Estimates for ideal, clean interfaces

Compound, Functional, Remark, Work of separation [J/m²]
C2/m Hf2Te(001) on Pm-3m SrTiO3(110), ML-predicted r2SCAN+rVV10, this method failed a lab check: work of separation, 1
P63/mmc Hf(10-11)/Pnma SrCaGe(001) interface, ML-predicted r2SCAN+rVV10, this method failed a lab check: work of separation, 1.7
Pmc21 AlInN2(110) [wurtzite (10-10)]/P42/m La2Pd2O5(100) interface, ML-predicted r2SCAN+rVV10, -, 2.1
Im-3m Li(110) on F-43m InP(110), ML-predicted r2SCAN+rVV10, this method failed a lab check: work of separation, 1.7
Pmmn Cu3Al(021)/P63/mmc ZrNi3(10-10) interface, ML-predicted r2SCAN+rVV10, -, 4.2
Al(111)/ScN(001) (rock salt type) interface, ML-predicted r2SCAN+rVV10, this method failed its lab check, 1.2
Im-3m Fe(100)/I4/mmm Ba2ZrO4(001) interface, ML-predicted r2SCAN+rVV10, this method failed a lab check: work of separation, 0.7
P63/mmc RhTe(10-11)/Pm-3m ZrIr3(100) interface, ML-predicted r2SCAN+rVV10, -, 3.2
Pm-3m LaPb3(110)/Cmcm CaAg(010) interface, ML-predicted r2SCAN+rVV10, -, 1.6
R-3m PtTe(0001)/R-3m RbLuO2(10-14) interface, ML-predicted r2SCAN+rVV10, this method failed a lab check: work of separation, 0.5
P4/nmm LaOF(100)/R-3m CuGaO2(01-12) interface, ML-predicted r2SCAN+rVV10, -, 0.8
P63/mmc Ta2AlC(0001)/I4/mcm Hf2Ge(211) interface, ML-predicted r2SCAN+rVV10, -, 4.6
Cmc21 WP2(010)/R-3m PdCoO2(01-12) interface, ML-predicted r2SCAN+rVV10, -, 1.3
Pbcn Mo2C(010)/P-31m Ta2N(0001) interface, ML-predicted r2SCAN+rVV10, -, 5.6
Im-3m K(111)/Fd-3m Bi2Ru2O7(111) interface, ML-predicted r2SCAN+rVV10, -, 1.8
Tl(0001) on ZnF2(110) (rutile structure), ML-predicted r2SCAN+rVV10, this method failed a lab check: a work of adhesion's change between two substrates, 0.5